Crystal  Symmetry  Functional  Result
lithium palladium fluoride (Li$_{6}$PdF$_{8}$)  Pc  ML-r²SCAN  CBM effective mass 17 m0
Mg4ScCoNi3O10  Imma  ML-HSE  predicted band-gap energy 3.7 eV
amorphous Ga$_{46}$Sb$_{11}$Se$_{43}$  -  an ML model of a learned potential  ρ$_{mass}$ 4.8 g/cm^3
Rb$_{2}$PbCl$_{6}$ (110) (Fm$\bar{3}$m) on top of BaSrTi$_{2}$O$_{6}$ (100) (I4mm) [perovskite (110)]  -  ML-r²SCAN+rVV10 with HSE06 band edges  valence band offset (Rb$_{2}$PbCl$_{6}$ relative to BaSrTi$_{2}$O$_{6}$) -1.4 eV